Ge40As39Si21 glass was studied in ML-r2SCAN+rVV10 (remark: a learned potential made the glass), where its formation energy equals 0.1 eV/atom.
the Bi/BeTe(110) metal-semiconductor junction was studied in ML-r2SCAN meta-GGA, where its interface energy equals 0.6 J/m².
Within an ML model of a dielectric-dependent hybrid + spin-orbit coupling, AgNbO3/CaHf0.25Sn0.75O3 on NdGaO3(001) (remark: this method failed a lab check) is found to have a hole barrier from the first layer into the second of 1.7 eV.
Ba4In7GaSn7Ge (space group #156) was studied in ML-r2SCAN meta-GGA, where its energy of formation equals -0.4 eV/atom.
Within an ML model of the study of a defect (r2SCAN, against HSE06's band edges), a Mg substitutional on Cu in Cu3PSe2S2 (space group #31) (remark: further charges may be stable) is found to have a defect's formation energy in mid-gap, under the growth that favours it of 1.2 eV.
Within ML-r2SCAN meta-GGA, Zr3CoNiCuAl3 (space group #174) is found to have a predicted band gap of 0.0 eV.
Within ML-HSE06 + spin-orbit coupling, In0.875Ga0.125P/Zn0.875Cd0.125Se on In0.625Al0.375P(001) (remark: this method failed a lab check) is found to have an electron barrier from the first layer into the second of 0.2 eV.
Within ML-r2SCAN meta-GGA, Zn8OsBe6Si9 (space group #65) is found to have a shear modulus of 54 GPa.